These calculated values have been blurred a little, so none is exact.

For ZnO(10$\bar{1}$0) with a LaC$_{2}$ overlayer (remark: this method failed its lab check), the Φ$_{Bn}$ at the approximate r2SCAN with HSE06 band edges level of theory is 0.27 eV.
For Zn-vacancy-assisted migration of Zn-site Cu in wurtzite zinc monoxide (-2 charge state, unpaired electrons: 1), the E$_{mig}$ within the (0 0 1) plane expected from approximate r²SCAN is about 1.0 eV.
For the Φ$_{Bp}$ of ScPd3 on GaP(001) (remark: this method failed its lab check), approximate r2SCAN with HSE06 band edges yields 1.30 eV.
The approximate PBE0 value of the trap level E$_{t}$ − E$_{v}$ (+/0) for the Zr-O pair (Zr$_{Si}$–O$_{i}$) in α-quartz silicon(IV) oxide is about 1.41 eV.
Using approximate HSE06, we find that the pairing energy (energy cost of separating the pair) for F$_{O}^{+}$ + Li$_{Zn}^{+}$ ⇌ (F$_{O}$–Li$_{Zn}$)$^{2+}$ for the F-Li pair (F$_{O}$–Li$_{Zn}$) in monoclinic indium gallium zinc oxide (InGaZnO$_{4}$) (P2/m, ordered alloy phase) is about 0.52 eV.
Entry for the In$_{0.5}$Al$_{0.5}$P/In$_{0.5}$Ga$_{0.5}$P(001) heterojunction with an interfacial H interstitial (1.55×10¹⁴ atoms/cm²): approximate HSE06 energy of partitioning from In$_{0.5}$Ga$_{0.5}$P into In$_{0.5}$Al$_{0.5}$P = about 0.0 eV.
With approximate HSE06, the pairing energy (energy cost of separating the pair) for Fermi energy at the conduction band edge for the Mg-Na pair (Mg$_{Ti}$–Na$_{Sr}$) in tetragonal strontium titanium trioxide (remark: sensitive to the host's soft mode; the perfect host can distort, which the reference lacks) is -0.22 eV.
With exchange and correlation described by approximate r2SCAN+rVV10 with HSE06 band edges, the conduction band offset of the top layer with respect to the bottom layer for the LaOCl/MoTe$_{2}$ vdW heterojunction is 1.6 eV.
